| Crystal | Symmetry | Functional | Birefringence at 589 nm |
|---|---|---|---|
| HfTiO4 | Pnc2 | ML-r2SCAN shifted to the HSE06 gap | 0.143 |